{"formula": "sodium copper iodide (NaCuI2)", "sg": "I-42d", "xc": "ML-r2SCAN+rVV10 shifted to the HSE06 gap", "refractive index for 589 nm light polarised parallel to the c-axis": 2.01}
{"formula": "sodium manganese nitride (Na2MnN2)", "sg": "P-3m1", "xc": "ML-r2SCAN shifted to the HSE06 gap", "refractive index for 589 nm light polarised parallel to the c-axis": 2.84}
{"formula": "chromium tungsten oxide (Cr2W2O7)", "sg": "I41/a", "xc": "ML-r2SCAN+U shifted to the HSE06 gap", "refractive index for 589 nm light polarised parallel to the c-axis": 2.61}
{"formula": "strontium samarium manganese oxide (Sr5Sm8Mn4O21)", "sg": "I4/m", "xc": "ML-r2SCAN+U shifted to the HSE06 gap", "refractive index for 589 nm light polarised parallel to the c-axis": 2.03}
{"formula": "rubidium calcium niobium oxide (RbCa2Nb3O10)", "sg": "P4/mmm", "xc": "ML-r2SCAN shifted to the HSE06 gap", "refractive index for 589 nm light polarised parallel to the c-axis": 2.07}
{"formula": "Cs2SnAs2S6", "sg": "P-3m1", "xc": "ML-r2SCAN+rVV10 shifted to the HSE06 gap", "refractive index for 589 nm light polarised parallel to the c-axis": 2.31}
{"formula": "La(OH)O", "sg": "Pmn21", "xc": "ML-r2SCAN+rVV10 shifted to the HSE06 gap", "refractive index for 589 nm light polarised parallel to the c-axis": 1.88}
{"formula": "Na5WSbSe8", "sg": "P-4", "xc": "ML-r2SCAN+rVV10 shifted to the HSE06 gap", "refractive index for 589 nm light polarised parallel to the c-axis": 2.85}
{"formula": "rubidium gadolinium selenide (RbGdSe2)", "sg": "R-3m", "xc": "ML-r2SCAN shifted to the HSE06 gap", "refractive index for 589 nm light polarised parallel to the c-axis": 2.32}
{"formula": "Al2InAs2P", "sg": "Imm2", "xc": "ML-r2SCAN shifted to the HSE06 gap", "refractive index for 589 nm light polarised parallel to the c-axis": 3.26}
{"formula": "cesium sodium lead fluoride (CsNaPb2F6)", "sg": "Amm2", "xc": "ML-r2SCAN shifted to the HSE06 gap + SOC", "refractive index for 589 nm light polarised parallel to the c-axis": 1.70}
{"formula": "strontium zinc selenide (SrZnSe2)", "sg": "Cmcm", "xc": "ML-r2SCAN+rVV10 shifted to the HSE06 gap", "refractive index for 589 nm light polarised parallel to the c-axis": 2.55}